Properties predicted by machine learning for real and hypothetical materials (not simulated directly):

Crystal; Symmetry; Theory; Predicted band-gap deformation potential dE_g/d ln V [eV]
LuHfTaN4; Cmcm; ML-DFT-r2SCAN; 2.77
orthorhombic Bi3Al5Se12; Pmm2; ML-DFT-r2SCAN; 0.46
AgNb2F12; P-1; ML-r2SCAN+rVV10; 0.61
monoclinic Ga2HfO5; Cc; ML-DFT-r2SCAN; -7.11
BaCaV2O7; Pnma; ML-DFT-r2SCAN; -0.31
rhombohedral MgCd4Se5; R3m; ML-r2SCAN+rVV10; -2.40
NaGaF4; R-3; ML-r2SCAN+rVV10; -2.77
YEuCuSe3; Pnma; ML-DFT-r2SCAN; 0.66